Q: What does ML-HSE06 hybrid DFT give for YSc₄Se₅ (Immm)?
A: The predicted band gap is 0.00 eV.

Q: What does ML-HSE06 hybrid DFT give for C₄H₁₄Br₂N₂Pd (P2₁/c)?
A: The predicted band gap is 3.45 eV.